Estimated by a model fitted to DFT

| Crystal | Space group | System | Method | Remark | Result |
|---|---|---|---|---|---|
| crystalline InGaZnO4, with Ga and Zn ordered in rows | - | Si_Ga substitution beside an Ag atom occupying a Zn site | ML-predicted HSE06 | shallow levels aren't counted | location of ε(+1/0) above the valence band edge 0.68 eV |
| wurtzite AlN | P63mc | nearest-neighbour configuration of an extra H atom between lattice sites and an extra Fe atom between lattice sites | surrogate HSE06 | shallow levels aren't counted | thermodynamic charge transition level (0/-1) from the valence band 4.36 eV |
| quartz-type GeO2 | - | nearest-neighbour configuration of the Sc_Ge substitutional defect and the S-on-O substitution | ML-estimated HSE06 | shallow levels aren't counted | +4/+3 thermodynamic level (from VBM) 0.53 eV |
| β-Si3N4 | - | complex of the Al_Si substitutional defect and the Ba-on-Si substitution at nearest-neighbour separation | ML-HSE06 | - | binding energy (attraction positive) for Al_Si(-1) + Ba_Si(+1) → Al_Si–Ba_Si(0) 0.91 eV |
| zinc-blende GaP | F-43m | arsenic in place of one gallium atom paired with gallium in place of one phosphorus atom | estimated HSE06 | - | complex binding energy with E_F at the valence band's top 0.69 eV |
| SiGe, ordered as zinc blende (the real alloy is random) | - | single Ge interstitial as a nearest neighbour of Pd on the Si sublattice | surrogate HSE06 | shallow levels aren't counted | transition level for +1/0 relative to the VBM 0.28 eV |
| rock-salt TiN | - | Re_N bound to a nearest-neighbour N vacancy | ML-r2SCAN | - | energy barrier for diffusion (excluding formation) 3.93 eV |
| orthorhombic Si2N2O | - | Cd substituting for Si and P on the Si sublattice side by side | ML-predicted HSE06 | - | equilibrium binding energy at the valence band's top 0.32 eV |